At the ML-DFT (r2SCAN) level, YScCTe in P63mc shows a reflectance at the local minimum of the reflection spectrum of 29.7 %. At the ML-DFT (r2SCAN) level, Sc<sub>4</sub>K<sub>3</sub>Sn in R-3m shows a reflectance at the local minimum of the reflection spectrum of 35.9 %. At the ML-DFT (r2SCAN) level, Mg<sub>2</sub>ZnGa<sub>4</sub> in I4/mmm shows a reflectance at the local minimum of the reflection spectrum of 67.8 %. According to ML-DFT (r2SCAN), Tl<sub>2</sub>In<sub>3</sub>B<sub>10</sub>Se<sub>10</sub> in Fm-3m has a reflectance at the local minimum of the reflection spectrum of 25.7 %. At the ML-DFT (r2SCAN) level, ZrHfSi2 in Cm shows a reflectance at the local minimum of the reflection spectrum of 44.4 %. At the ML-DFT (r2SCAN) level, Hf<sub>2</sub>Zn<sub>5</sub>GaFe<sub>4</sub>Au<sub>2</sub> in P3m1 shows a reflectance at the local minimum of the reflection spectrum of 50.2 %. At the ML-r2SCAN+rVV10 level, Ba<sub>8</sub>Pd<sub>3</sub>Co in R-3m shows a reflectance at the local minimum of the reflection spectrum of 35.5 %. At the ML-DFT (r2SCAN) level, Sr<sub>2</sub>Pt<sub>7</sub>Al<sub>12</sub> in P-6 shows a reflectance at the local minimum of the reflection spectrum of 43.6 %. At the ML-r2SCAN+rVV10 level, Ga<sub>4</sub>Te<sub>3</sub>W<sub>2</sub> in R-3 shows a reflectance at the local minimum of the reflection spectrum of 40.9 %. At the ML-r2SCAN+rVV10 level, Y<sub>2</sub>MnTe<sub>7</sub> in Cmmm shows a reflectance at the local minimum of the reflection spectrum of 32.0 %. At the ML-DFT (r2SCAN) level, PrNi<sub>3</sub>Ge<sub>2</sub> in C2/m shows a reflectance at the local minimum of the reflection spectrum of 40.3 %. According to ML-DFT (r2SCAN), LaZnAg<sub>2</sub> in I4<sub>1</sub>/amd has a reflectance at the local minimum of the reflection spectrum of 46.9 %.